- 3C-SiC with an a-BaO overlayer: ML-r2SCAN with hybrid band edges (remark: a learned potential made the glass; this method failed a lab check) electron barrier 1.44 eV
- Na2Se bilayer: ML-r2SCAN+rVV10 (remark: this method failed a lab check) work of separation 0.273 J/m²
- amorphous Mg1O0.86N0.1 on monolayer WSe2: ML-r2SCAN with hybrid band edges (remark: a learned potential made the glass; this method failed a lab check) electron barrier 1.95 eV
- amorphous silicon scandium aluminum oxynitride (Si0.78Sc0.13Al0.09O1.238N0.435): ML-r2SCAN meta-GGA (remark: a learned potential made the glass) formation energy -2.46 eV/atom